| compound | space group | functional | effective mass (holes) [m_0] |
|---|---|---|---|
| C4H6O7La | Cm | ML-r2SCAN+rVV10 | 6.5 |
| URa₂F₈ | C2/m | ML-r2SCAN+U | 40 |
| Sn₃CaBr₈ | R-3m | ML-r2SCAN+rVV10 | 1.40 |
| HfAl₄S₈ | P2/m | ML-r2SCAN+rVV10 | 1.11 |
| C₃₁H₃₂BrN₃O₃ | P1 | ML-r2SCAN+rVV10 | 14.4 |
| Cs2NaHf3In3Cl18 | Cm | ML-r2SCAN+rVV10 | 4.2 |
| LiCrC₂O₆ | R-3 | ML-r2SCAN meta-GGA | 4.8 |
| Mo₃Se₂O₄ | P3m1 | ML-r2SCAN+rVV10 | 1.17 |